Estimates, from a fitted model

Each compound, then its ML-estimated band gap [electronvolts]
La3Te(ClO2)3 4.0
Sb2Te2.78S0.22 0.37
Mg0.06Y1.94Na0.3O2.92 (C2/m) 6.1
Y2B0.264In0.066SbSe5 1.2
Ge0.99Sn0.01Te2 0.34
AlErS3 3.2
Ba2Li2In3GaAs6 0.74
Ba2KCu3Te5 0.47
CsGd6HoGeS13 2.5
Ba2ZnCu2(SO)2 2.6
Cd0.97Hg0.03S 2.3
RbTbGeS4 3.1
CaSm2O4 5.2
K6V3PbSe2O14 2.6
Sr0.15Pb0.85Se 0.61
NaNd3Cl2O4 4.9
NaTiCu3Se4 1.8
BaCu3Sn2S6 1.6
HgBrF 3.0
GaAg1.75Sb5.75Te0.55Se10.45 1.0
VOs2O9 1.3
MgZnSn2As4 0.9
EuN2Ge1.8Sn0.2 1.3
PFeTeO7 2.6
NbO0.89N0.9Li0.1 1.6
LuScDy1.4Tb0.6O6 5.3
Cd3(AsSe4)(AsO4) 2.1
RbNa2AsSe4 2.1
TeCu2H4Pd5O7 1.2
SrGaYS4 3.2
Rb2SnBr5.35I0.65 2.2
Li4SN2O0.12Se1.88 2.2